Surrogate-model predictions

compound, symmetry, system, theory, remark, result
wurtzite AlN, -, substitutional arsenic impurity at the nitrogen site complexed with a nickel interstitial defect, ML-estimated DFT-HSE06, shallow levels aren't counted, (−/0) thermodynamic transition level below the conduction band edge 0.2 eV
4H-SiC, P63mc, Mg on C's site next to interstitial Li, ML-estimated DFT-HSE06, shallow levels aren't counted, (−/0) thermodynamic transition level below the conduction band edge 1.66 eV
cubic Y2O3, Ia-3, Ni on Y's site next to Si on Y's site, ML-predicted DFT-HSE06, shallow levels aren't counted, (0/+) thermodynamic transition level below the conduction band edge 4.15 eV
α-Al2O3, -, substitutional chlorine impurity at the oxygen site complexed with a substitutional lithium impurity at the aluminum site, estimated DFT-HSE06, shallow levels aren't counted, (0/+) thermodynamic transition level below the conduction band edge 6.85 eV
hexagonal La2O3, P-3m1, substitutional titanium impurity at the lanthanum site complexed with an oxygen interstitial, surrogate DFT-HSE06, shallow levels aren't counted, (−/+) thermodynamic transition level below the conduction band edge 3.46 eV
sinoite (Si2N2O), -, substitutional arsenic impurity at the oxygen site complexed with a silicon monovacancy, surrogate DFT-HSE06, shallow levels aren't counted, (+/2+) thermodynamic transition level below the conduction band edge 5.13 eV
alpha-quartz SiO2, P3221, C on O's site next to Zn on Si's site, estimated DFT-HSE06, shallow levels aren't counted, (+/2+) thermodynamic transition level below the conduction band edge 5.11 eV
diamond cubic Si, Fd-3m, Ba on Si's site next to Pd on Si's site, ML-estimated DFT-HSE06, shallow levels aren't counted, (2−/−) thermodynamic transition level below the conduction band edge 0.04 eV
CuAu-type In0.5Ga0.5As, -, "substitutional nitrogen impurity at the arsenic site complexed with a substitutional strontium impurity at the gallium site, an ordered alloy", ML-estimated DFT-HSE06, shallow levels aren't counted, (−/0) thermodynamic transition level below the conduction band edge 0.59 eV
bixbyite In2O3, -, substitutional tantalum impurity at the indium site complexed with a fluorine interstitial defect, surrogate DFT-HSE06, shallow levels aren't counted, (+/2+) thermodynamic transition level below the conduction band edge 2.29 eV
monoclinic HfO2, P21/c, P on O's site next to Y on Hf's site, ML-predicted DFT-HSE06, shallow levels aren't counted, (+/2+) thermodynamic transition level below the conduction band edge 3.06 eV
HfZrO4, Pc, "interstitial C next to interstitial Co, an ordered alloy", surrogate DFT-HSE06, shallow levels aren't counted, (2−/−) thermodynamic transition level below the conduction band edge 0.95 eV
ZB GaAs, -, substitutional carbon impurity at the gallium site complexed with a substitutional phosphorus impurity at the arsenic site, ML-DFT-HSE06, shallow levels aren't counted, (0/+) thermodynamic transition level below the conduction band edge 0.25 eV
β-Ga2O3, C2/m, Cd on Ga's site next to N on O's site, estimated DFT-HSE06, shallow levels aren't counted, (4+/5+) thermodynamic transition level below the conduction band edge 3.95 eV
monoclinic ZrO2, P2_1/c, substitutional tungsten impurity at the zirconium site complexed with a substitutional zinc impurity at the zirconium site, surrogate DFT-HSE06, shallow levels aren't counted, (+/2+) thermodynamic transition level below the conduction band edge 4.42 eV
rhombohedral perovskite LaAlO3, -, substitutional iron impurity at the aluminum site complexed with a substitutional zirconium impurity at the lanthanum site, ML-DFT-HSE06, shallow levels aren't counted, (−/0) thermodynamic transition level below the conduction band edge 0.47 eV
rutile GeO2, P4_2/mnm, substitutional lutetium impurity at the germanium site complexed with a substitutional antimony impurity at the germanium site, ML-estimated DFT-HSE06, shallow levels aren't counted, (0/+) thermodynamic transition level below the conduction band edge 3.44 eV
MgO, Fm-3m, hydrogen interstitial defect complexed with a hydrogen interstitial defect, estimated DFT-HSE06, shallow levels aren't counted, (2−/0) thermodynamic transition level below the conduction band edge 0.56 eV
anatase (TiO2), -, chromium interstitial defect complexed with a nitrogen interstitial defect, estimated DFT-HSE06, shallow levels aren't counted, (−/0) thermodynamic transition level below the conduction band edge 0.11 eV
alpha-GaN, -, substitutional chlorine impurity at the nitrogen site complexed with a substitutional oxygen impurity at the nitrogen site, ML-predicted DFT-HSE06, shallow levels aren't counted, (+/3+) thermodynamic transition level below the conduction band edge 0.7 eV
cubic BN, -, carbon interstitial defect complexed with a chromium interstitial defect, surrogate DFT-HSE06, shallow levels aren't counted, (0/+) thermodynamic transition level below the conduction band edge 2.86 eV
Cu2O, Pn-3m, substitutional chlorine impurity at the oxygen site complexed with a potassium interstitial defect, ML-estimated DFT-HSE06, shallow levels aren't counted, (0/2+) thermodynamic transition level below the conduction band edge 1.28 eV
2H-WSe2, -, substitutional hafnium impurity at the tungsten site complexed with a substitutional magnesium impurity at the tungsten site, ML-DFT-HSE06, shallow levels aren't counted, (3−/2−) thermodynamic transition level below the conduction band edge 0.16 eV
cubic Sc2O3, Ia-3, substitutional aluminum impurity at the scandium site complexed with a scandium monovacancy, ML-estimated DFT-HSE06, shallow levels aren't counted, (0/+) thermodynamic transition level below the conduction band edge 4.66 eV
cassiterite (SnO2), -, substitutional zinc impurity at the tin site complexed with a lithium interstitial defect, ML-DFT-HSE06, shallow levels aren't counted, (−/0) thermodynamic transition level below the conduction band edge 2.02 eV
hafnon (HfSiO4), -, substitutional magnesium impurity at the silicon site complexed with a substitutional molybdenum impurity at the silicon site, surrogate DFT-HSE06, shallow levels aren't counted, (0/+) thermodynamic transition level below the conduction band edge 6.29 eV
diamond (C), -, lattice vacancy complexed with a nickel interstitial defect, estimated DFT-HSE06, shallow levels aren't counted, (−/0) thermodynamic transition level below the conduction band edge 2.7 eV
InGaZnO4, P2/m, "As on Zn's site next to interstitial Cr, an ordered alloy", ML-estimated DFT-HSE06, shallow levels aren't counted, (+/2+) thermodynamic transition level below the conduction band edge 0.7 eV
zinc-blende ZnS, -, substitutional carbon impurity at the zinc site complexed with a hydrogen interstitial defect, ML-estimated DFT-HSE06, shallow levels aren't counted, (+/3+) thermodynamic transition level below the conduction band edge 2.75 eV